Surrogate-model predictions

Calculations on Al on Si's site next to Bi on Si's site in diamond cubic Si in Fd-3m with surrogate HSE yield an E_bind (Al_Si⁻¹ + Bi_Si⁺¹ ⇌ (Al_Si-Bi_Si)⁰, > 0 is attractive) of 0.67 eV.

Calculations on Y on Hf's site next to a vacancy of Hf in HfZrO4 in Pc (an ordered alloy) with ML-estimated HSE yield an E_bind (Y_Hf⁰ + V_Hf⁰ ⇌ (Y_Hf-V_Hf)⁰, > 0 is attractive) of 0.86 eV.

Calculations on the Cl–P complex (Cl_N–P_N) in wurtzite GaN in P63mc with ML-HSE yield an E_bind (Cl_N⁰ + P_N⁰ ⇌ (Cl_N-P_N)⁰, > 0 is attractive) of 0.1 eV.

Calculations on the In–Mn complex (In_Zn–Mn_i) in B4 ZnO with ML-HSE yield an E_bind (In_Zn⁺¹ + Mn_i⁺¹ ⇌ (In_Zn-Mn_i)⁺², > 0 is attractive) of -0.52 eV.